A fitted model's guesses for known or invented materials.

Crystal  Symmetry  System  Theory  Remark  (0/+) charge transition level above the VBM [eV]
Sr3Ca3Zr2Ti2O14  P-1  interstitial O  ML-r2SCAN with HSE06 band edges  further charges may be stable  1.0